These calculated values have been blurred a little, so none is exact.

Evaluating the energy relative to the main interface site (in place of Al, in the interior of Al0.25Ga0.75N) for the Ge-on-Al or Ge-on-Ga substitutional defect at the interface of Al₀.₂₅Ga₀.₇₅N on (0001) GaN (2.85×10¹⁴ per cm²) with approximate HSE06 gives 0.0 eV.
As for Zn in place of Ge or Si at the interface of Si on Si0.75Ge0.25(001) (1.66×10¹⁴ per cm²) (remark: the alloy is an ordered stand-in), the energy relative to the main interface site (in place of Si, in the first atomic layer of Si0.75Ge0.25) with approximate r2SCAN comes out at 0.1 eV.
For P in place of N at the interface of In0.25Ga0.75N on GaN(0001) (2.85×10¹⁴ per cm²), approximate r2SCAN gives the energy relative to the main interface site (in place of N, in the interior of GaN) as about 0.42 eV.
For reference, the approximate r2SCAN energy relative to the main interface site (as an interstitial, in the interior of Si) for Si₀.₅Ge₀.₅ on (110) Si with Mg substitution for either Ge or Si at the interface (1.19×10¹⁴ per cm²) (remark: another sort of site lies lower; the alloy is an ordered stand-in) is about 0.24 eV.
